Estimates from a network trained on simulations for possibly hypothetical materials (not calculations).

Crystal & Space group & System & Functional & Remark & Result \\
\hline
Al3Te5 & Pnnm, no. 58 & - & ML-r2SCAN meta-GGA & - & isotropic average of the lattice thermal conductivity tensor at 300 K without isotopic disorder (phonon Boltzmann equation, r2SCAN meta-GGA) 2.13 W/(m·K) \\
Co6CuSi6 & Immm, no. 71 & - & ML-r2SCAN meta-GGA & - & plasma energy 3.44 eV \\
amorphous Sb26Te45Se29 & - & - & ML-r2SCAN with HSE06's shift & a learned potential made the glass; this method failed a lab check & predicted band gap energy by the Tauc method 0.71 eV \\
non-crystalline Al0.7Si0.3O1.18N0.314 & - & - & ML-r2SCAN meta-GGA & a learned potential made the glass & predicted electronic gap counting tail states 3.47 eV \\
Ga2AgRh2 & P4/mbm, no. 127 & - & ML-r2SCAN meta-GGA & - & shear modulus μ 57 GPa \\
ZnRhF7 & Imma & - & ML-r2SCAN meta-GGA & - & effective mass of holes 10.1 m_e \\
ScNi2B2 & I4/mmm & - & ML-r2SCAN, quasi-harmonic to first order & - & α_V/3 at 300 K (r2SCAN) 8.8 10⁻⁶/K \\
Zr2Pd/F-terminated diamond(001) interface & - & - & ML-r2SCAN with HSE06 band edges & this method failed a lab check & n-SBH 0.45 eV \\
Ca2AgRbBr6 & R3, no. 146 & - & ML-r2SCAN+rVV10 & - & electron band mass 0.40 m_e \\
ω-Hf & - & isolated Ba impurity & ML-r2SCAN meta-GGA & - & solution enthalpy referenced to the pure solute element 3.09 eV \\
X1 oxyorthosilicate-structured La2SiO5(−101) with a Ni(001) overlayer & - & - & ML-r2SCAN+rVV10 with HSE06 band edges & - & n-SBH 2.73 eV \\
Ti host with Sn solute at T = 500 K & - & - & ML-r2SCAN meta-GGA & - & intergranular segregation free energy -0.24 eV \\
Ba2GdNbO6 & Fm-3m & neutral O vacancy, O-rich & ML-r2SCAN meta-GGA & - & defect formation enthalpy ΔH_f 6.58 eV \\
a-SiO2/a-HfO2 heterostructure with a ternary oxide interlayer of 75 cation% Nb and 25 cation% P & - & - & ML-r2SCAN meta-GGA & a learned potential made the glass; this method failed a lab check; the HfO2 is largely crystalline & Vth change -0.325 V \\
amorphous SiO2/HfO2 with an oxide layer of 75% Rb and 25% Ce & - & - & ML-r2SCAN meta-GGA & a learned potential made the glass; this method failed a lab check; the HfO2 is largely crystalline & Vth change -1.559 V \\
Al3Cu2Ca2 & C2/m, no. 12 & - & ML-r2SCAN meta-GGA & - & predicted energy gap 0.00 eV \\
AlSc3As4 & P-43m, no. 215 & neutral point defect V(Sc), Sc-rich & ML-r2SCAN meta-GGA & - & defect formation enthalpy ΔH_f 4.85 eV \\
fluorite-structured NiSi2(110) with a Pt(001) overlayer & - & - & ML-r2SCAN+rVV10 & this method failed a lab check & interfacial cleavage energy 4.61 J m⁻² \\
Na2BeSiS4 & I-4 & Be vacancy & ML-r2SCAN with HSE06 band edges & further charges may be stable & charge-state transition level (0/−1) referenced to the VBM 1.33 eV \\
amorphous Ga86Si14 oxide & - & - & ML-r2SCAN+rVV10 & a learned potential made the glass & density 4.73 g/cm^3 \\
ZrHo2PbO7 & P2/c, no. 13 & (010) slab & ML-r2SCAN meta-GGA & 4f levels left out & ionization potential 6.50 eV \\
amorphous Zr55Se45 oxide & - & - & ML-r2SCAN+rVV10 & a learned potential made the glass & elastic modulus 70 GPa \\
W7RuSe16 & P1, no. 1 & - & ML-r2SCAN+rVV10 & - & predicted energy gap 0.54 eV \\
MoSSe monolayer (S side down)/Fe(110) & - & - & ML-r2SCAN+rVV10 & - & work per unit area to rigidly separate the interface 1.65 J m⁻² \\
AgSr2F7 & I4/mcm, no. 140 & - & ML-r2SCAN meta-GGA & without LO-TO splitting & highest Γ-point phonon frequency 519 cm^-1 \\
BiSbS & P-3m1, no. 164 & (01-12) slab & ML-r2SCAN+rVV10 & - & specific surface energy 0.43 J m⁻² \\
PtS2(0001)/Ag3PSe4(010) & - & - & ML-r2SCAN+rVV10 & this method failed a lab check & work of separation (WoS) 0.29 J m⁻² \\
In4Sb6Te15C15 & Pmm2 & - & ML-r2SCAN+rVV10 & - & shear modulus μ 23.3 GPa \\
Na3As & P63/mmc & (10-10) surface & ML-r2SCAN+rVV10 & - & specific surface energy 0.42 J m⁻² \\
BeGeN2 & Cc, no. 9 & at 300 K & ML-r2SCAN meta-GGA & - & κ_L (isotopically pure) 83 W/(m·K) \\
PuTl2F6 & P4/n, no. 85 & - & ML-r2SCAN meta-GGA & - & effective mass of holes 10.5 m_e \\
Ta2Nb5Pt & I4/mmm & - & ML-r2SCAN meta-GGA & - & enthalpy of formation -0.22 eV/atom \\